Properties predicted by machine learning for real and hypothetical materials

ML-r2SCAN+rVV10 gives Ti₃₆S₃₆Se₂₈ glass (remark: a learned potential made the glass) a Young's modulus of 53 GPa.

ML-r²SCAN gives O₆PtRe₂ (P3̄1m) a shear modulus G of 132 GPa.

ML-r²SCAN predicts that H₃PtSr (Pm3̄m) has an estimated bandgap of 0.0 eV.

ML-r2SCAN+rVV10 gives P4/nmm SnO(001) on I-42d CuInS2(101), fit 2 (remark: this method failed a lab check) a work of separation (WoS) of 0.4 J/m2.